Surrogate-model predictions

crystal & system & theory & remark & transition level below conduction band (+1/0) [eV] \\
\hline
2H-MoS$_{2}$ & defect pair of a La atom occupying a Mo lattice site and a S vacancy defect & ML-estimated HSE06 & shallow levels aren't counted & 1.19 \\